compound; space group; system; functional; remark; result
rhombohedral Ba2HfO4(0001) surface; R-3m; -; ML-r2SCAN+U; -; ionization potential (IP) 3.4 eV
orthorhombic MgCoSiO4; Pnma; substitutional vanadium impurity at the Co site; ML-r2SCAN with HSE06 band edges; further charges may be stable; E(0/1-) - E_VBM 4.4 eV